Neural-network predictions for possibly hypothetical materials (not first-principles results).

- monolayer arsenene on Zr(0001): ML-r2SCAN+rVV10 unrelaxed work of separation 4.1 J/m²
- Ga6ThTe8(10-12) surface in P63/mmc: ML-DFT-r2SCAN surface energy 0.4 J/m2
- film of hexagonal LaCu2(10-11) on cubic barium selenide (100): ML-r2SCAN+rVV10 (remark: this method failed a lab check) work of separation 0.8 J/m²
- copper(001)/rock salt-structured potassium bromide (110) stack: ML-r2SCAN+rVV10 with HSE06 band edges electron barrier 2.1 eV
- α-Ga2O3(0001)–PdGa5 interface: ML-DFT-r2SCAN interface energy 0.8 J/m²
- melt-quenched amorphous Ge31Sb18Se51: ML-r2SCAN+D3 (remark: a learned potential made the glass) formation energy -0.1 eV/atom
- film of cubic vanadium nitride (100) on rhombohedral aluminum fluoride (10-14): ML-r2SCAN+rVV10 (remark: this method failed a lab check) work of separation 0.8 J/m²
- ErCuSb2(10-10) surface in P63/mmc: ML-DFT-r2SCAN surface energy 0.6 J/m2
- Fe2NiIr9 in P4/mmm: ML-DFT-r2SCAN estimated band gap 0.0 eV
- BaxPb1−xHfO3 (x = 0.5)–Sr0.5Pb0.5Hf0.75Ti0.25O3 heterointerface, coherently strained to (001)-oriented LaScO3: an ML model of a dielectric-dependent hybrid with spin–orbit coupling (remark: this method failed a lab check) hole barrier from the first layer into the second -0.3 eV
- MgBaMnF6 in P-31c, pair of Mg_Ba and Ba_Mg antisite defects, charge: 0: ML-DFT-r2SCAN energy to exchange two nearby atoms 2.4 eV
- CdGa4As4S in Pmn21: ML-DFT-HSE06 formation energy -0.5 eV/atom
- BaCdSiSe4 in Ama2: ML-r2SCAN+rVV10 estimated band gap 2.6 eV
- TlBa2CrS5 in Ima2: ML-DFT-r2SCAN electron effective mass 1.4 m_e
- melt-quenched amorphous Si9Sb12S79: an ML model of a learned potential density 2.5 g/cm³
- CaAlHf2N4 in P3m1, (0001) surface: ML-DFT-r2SCAN surface energy 1.4 J/m2